These calculated values have been blurred a little, so none is exact.

At the approximate r2SCAN+rVV10 with HSE06 band edges level, the φBn for hexagonal NiAs(10-10)/cubic PbS(110) (remark: this method failed a lab check: a barrier's change between two metals on one substrate) is -0.29 eV.
We consider Tl(0001)/AlF3(01−12), for which the approximate r2SCAN+rVV10 with HSE06 band edges φBn is about 1.5 eV.
With the approximate r2SCAN with HSE06 band edges functional, the φBn for Re in contact with 6H-SiC(000-1) (remark: this method failed its lab check) works out to 1.1 eV.
Evaluating the φBn for Re in contact with SiGe(110) with approximate r2SCAN with HSE06 band edges gives about 0.9 eV.
Our approximate r2SCAN with hybrid band edges estimate of the conduction band discontinuity ΔEc (positive if higher in Al0.8Sc0.2O1.5) for the amorphous Al0.8Sc0.2O1.5/InP insulator-semiconductor interface (remark: a learned potential made the glass; this method failed its lab check) is 3.1 eV.
In the approximate r2SCAN+rVV10 with HSE06 band edges description of hexagonal YCu5(0001)/tetragonal FeGa3(111) (remark: this method failed a lab check: a barrier's change between two metals on one substrate), the φBn is about 0.3 eV.
Based on approximate r2SCAN+rVV10 with HSE06 band edges, the φBn for Ccce AuSn4(001) on Cm AlGa3N4(010) [wurtzite (11-20)] (remark: this method failed a lab check: a barrier's change between two metals on one substrate) is estimated at 1.3 eV.
What does approximate r2SCAN+rVV10 with HSE06 band edges give for the φBn of P4/mmm MnAl(001) on R3m BaTiO3(11-20) (remark: this method failed a lab check: a barrier's change between two metals on one substrate)? about 0.40 eV.
